Estimates from a network trained on simulations (not first-principles results)

We ran ML-r2SCAN+rVV10 on AlSi5B23 (Cm, No. 8) and found that its mean electron mass is 0.7 electron masses.